Estimates for ideal, clean interfaces

{"formula": "Ti(0001) on Ti-ended CaTiO3(010) (orthorhombic perovskite structure)", "xc": "surrogate r2SCAN+rVV10", "remark": "this method failed a lab check: a work of adhesion's change between two substrates", "work of interfacial separation per unit area [J/m2]": 3.13}
{"formula": "Pnma TiSi(110) on Cmcm ZrSi(010)", "xc": "surrogate r2SCAN+rVV10", "interface separation energy [J/m2]": 2.31}
{"formula": "CuAu(101) (P4/mmm) deposited on BiO2(100) (C2/c)", "xc": "surrogate r2SCAN+rVV10", "remark": "this method failed a lab check: work of separation", "interface separation energy [J/m2]": 0.68}
{"formula": "BiAlO3(11-20) (R3c) deposited on GaO2H(100) (Pnma)", "xc": "surrogate r2SCAN+rVV10", "interface separation energy [J/m2]": 1.6}
{"formula": "LaSn3(111) (Pm-3m) deposited on Sn(110) (I4_1/amd)", "xc": "surrogate r2SCAN+rVV10", "interface separation energy [J/m2]": 1.21}
{"formula": "Pbcn Rh2O3(100) on I-42m Cu2ZnGeS4(001)", "xc": "surrogate r2SCAN+rVV10", "interface separation energy [J/m2]": 1.54}
{"formula": "Y2Si2O7(110) covered by Pb(111)", "xc": "surrogate r2SCAN+rVV10", "remark": "this method failed a lab check: a work of adhesion's change between two substrates", "work of interfacial separation per unit area [J/m2]": 0.46}
{"formula": "Sn(110) (I4_1/amd) deposited on Zr3Al3C5(0001) (P6_3/mmc)", "xc": "surrogate r2SCAN+rVV10", "interface separation energy [J/m2]": 1.84}
{"formula": "ZrSi2(010) (Cmcm) deposited on GaSb(110) (F-43m)", "xc": "surrogate r2SCAN+rVV10", "remark": "this method failed a lab check: work of separation", "interface separation energy [J/m2]": 1.88}
{"formula": "CuGaSe2(103) (I-42d) deposited on MgMoN2(0001) (P6_3/mmc)", "xc": "surrogate r2SCAN+rVV10", "interface separation energy [J/m2]": 1.73}
{"formula": "NiSi(001) (Pnma) deposited on Mg(10-10) (P6_3/mmc)", "xc": "surrogate r2SCAN+rVV10", "interface separation energy [J/m2]": 2.35}
{"formula": "RuB2(100) (Pmmn) deposited on Rh(111) (Fm-3m)", "xc": "surrogate r2SCAN+rVV10", "interface separation energy [J/m2]": 4.62}